Surrogate-model predictions

F-43m GaAs(100) on R3m MoS2(0001) / estimated r2SCAN+rVV10 / work of separation: 0.32 J/m²
tetragonal FePt(100)/cubic GaP(110) junction / estimated r2SCAN+rVV10 (remark: this method failed a lab check: work of separation) / work of separation: 2.59 J/m²
Tl(0001)/Ni<sub>2</sub>B(112) / estimated r2SCAN+rVV10 (remark: this method has passed no lab check, and failed one on pairs that react) / work of separation: 2.02 J/m²
hexagonal Be(0001)/B2 TmTl(111) junction / estimated r2SCAN+rVV10 / work of separation: 2.2 J/m²
tetragonal WO<sub>3</sub>(001)/tetragonal Cu<sub>2</sub>HgGeS<sub>4</sub>(001) junction / estimated r2SCAN+rVV10 / work of separation: 0.46 J/m²
tetragonal CuGaS<sub>2</sub>(110)/rhombohedral SrCeN<sub>2</sub>(10-14) junction / estimated r2SCAN+rVV10 / work of separation: 1.13 J/m²
cubic GaSb(111)B/trigonal Ge<sub>2</sub>Sb<sub>2</sub>Te<sub>5</sub>(0001) junction / estimated r2SCAN+rVV10 / work of separation: 0.47 J/m²
hexagonal Pm(0001)/orthorhombic BaBr<sub>2</sub>(001) junction / estimated r2SCAN+rVV10 (remark: this method failed a lab check: work of separation) / work of separation: 0.91 J/m²
P42/mnm RuO2(110) on Pm-3m RbCaF3(100) / estimated r2SCAN+rVV10 (remark: this method failed a lab check: work of separation) / work of separation: 1.18 J/m²
orthorhombic Mo<sub>2</sub>C(010)/rhombohedral SmSI(0001) junction / estimated r2SCAN+rVV10 (remark: this method failed a lab check: work of separation) / work of separation: 0.89 J/m²
chalcopyrite CuAlTe<sub>2</sub>(001)/cubic CdS(110) junction / estimated r2SCAN+rVV10 / work of separation: 0.46 J/m²
hexagonal TaB<sub>2</sub>(0001)/tetragonal CuGaSe<sub>2</sub>(101) junction / estimated r2SCAN+rVV10 (remark: this method failed a lab check: work of separation) / work of separation: 2.84 J/m²
Pt(111)/KMgF<sub>3</sub>(110) / estimated r2SCAN+rVV10 (remark: this method failed a lab check: a work of adhesion's change between two substrates) / work of separation: 0.52 J/m²
hexagonal V<sub>2</sub>AlC(0001)/cubic PbS(110) junction / estimated r2SCAN+rVV10 (remark: this method failed a lab check: work of separation) / work of separation: 2.77 J/m²
tetragonal WSi<sub>2</sub>(101)/hexagonal WSe<sub>2</sub>(0001) junction / estimated r2SCAN+rVV10 (remark: this method failed a lab check: work of separation) / work of separation: 0.33 J/m²
chalcopyrite CuInTe<sub>2</sub>(103)/chalcopyrite AgGaTe<sub>2</sub>(103) junction / estimated r2SCAN+rVV10 / work of separation: 1.25 J/m²